Hint: CoH4C4S4N6 has an ML-estimated electron affinity of 4.50 eV.